| Crystal | Space group | Theory | Estimated bandgap energy [eV] |
|---|---|---|---|
| Sc$_{3}$Ag$_{2}$Al$_{7}$ | C2 | ML-r²SCAN | 0.00 |
| Na$_{2}$SrBr$_{4}$ | Cmcm | ML-r²SCAN+rVV10 | 4.82 |
| Na$_{2}$LaReN$_{4}$ | Pmn2$_{1}$ | ML-r²SCAN | 2.73 |
| Y$_{6}$ZnSe$_{4}$ | Cmcm | ML-r²SCAN+rVV10 | 0.00 |
| CaZn$_{3}$O$_{4}$ | Ama2 | ML-r²SCAN+rVV10 | 1.73 |
| CsKZnPH | Cmc2$_{1}$ | ML-r²SCAN+rVV10 | 1.76 |
| CaY$_{5}$Ag$_{4}$ | P4/mmm | ML-r²SCAN | 0.00 |
| Tl$_{2}$TcI$_{5}$Cl | I4mm | ML-r²SCAN+rVV10 | 1.08 |